Task: estimate the ML-HSE06 result for substitutional fluorine on the oxygen site (FO) in post-aragonite barium carbonate (remark: further charges may be stable).
Answer: (+1/0) CTL above the VBM 3.6 eV

Task: estimate the ML model of a dielectric-dependent hybrid with spin–orbit coupling result for KTaO3/SrZrO3 on La0.5Y0.5ScO3(001) (remark: this method failed a lab check).
Answer: conduction band offset (SrZrO₃ relative to KTaO₃) 1.8 eV